These calculated values have been blurred a little, so none is exact

{"compound": "ferroelectric orthorhombic HfO₂", "system": "Ta_Hf–Hᵢ pair", "method": "approximate HSE", "E_b (Ta_Hf⁺¹ + Hᵢ⁺¹ → (Ta_Hf-Hᵢ)⁺², > 0 is attractive) [eV]": -0.33}